| Compound | Symmetry | Theory | Elastic constant (C66) [GPa] |
|---|---|---|---|
| Ag2ScAlO4 | I-4 | ML-r2SCAN+rVV10 | 29.9 |
| Al2NiSiS4 | Fmm2, orthorhombic | ML-DFT (r2SCAN) | 28.2 |
| Y6Mg5In | Cmmm, orthorhombic | ML-DFT (r2SCAN) | 9.3 |
| Co4RuGa5 | P4/mmm | ML-DFT (r2SCAN) | 125.1 |
| BiMn(AgO3)2 | P-1 | ML-r2SCAN+U | 26.9 |
| Sr2AlSbS5 | Cmc2_1, orthorhombic | ML-DFT (r2SCAN) | 28.4 |
| Ba2Zn3GaGe4 | P-4m2, tetragonal | ML-DFT (r2SCAN) | 34.8 |
| Au3AsS4 | I-42m, tetragonal | ML-DFT (r2SCAN) | 20.2 |
| Cs2Li2SiO4 | P-1, triclinic | ML-DFT (r2SCAN) | 22.0 |
| LaPd2Ga5 | Immm, orthorhombic | ML-DFT (r2SCAN) | 45.8 |
| Sm2Sc3B6Ru3Rh7 | P4/mmm, tetragonal | ML-DFT (r2SCAN) | 105.1 |
| C13H11CuP3O5La | P1, triclinic | ML-r2SCAN+rVV10 | 10.3 |
| CuAgYAl | P4mm, tetragonal | ML-DFT (r2SCAN) | 51.9 |
| silver tetrafluoroaurate (AgAuF4) | C2/c, monoclinic | ML-DFT (r2SCAN) | 12.4 |
| Cu11O2(AsO4)6 | P-1 | ML-r2SCAN+U | 40.8 |
| Pb2CO | I41/amd | ML-DFT (r2SCAN) | 34.6 |
| Al5Pt3 | I-4m2, tetragonal | ML-DFT (r2SCAN) | 64.1 |
| MgAuZnAl2 | I-4m2 | ML-DFT (r2SCAN) | 23.3 |
| Zn4Ni2V3 | C2/m, monoclinic | ML-DFT (r2SCAN) | 83.9 |
| BaSrZnSb2 | Cmc2_1, orthorhombic | ML-r2SCAN+rVV10 | 36.4 |
| TiSrF6 | P2/c, monoclinic | ML-r2SCAN+rVV10 | 23.0 |
| VSn2Mo | Imm2, orthorhombic | ML-DFT (r2SCAN) | 65.1 |
| Co6SiGeMo6P4 | P4/nmm, tetragonal | ML-DFT (r2SCAN) | 138.1 |
| Be2GeTe3 | P21/m | ML-r2SCAN+rVV10 | 23.1 |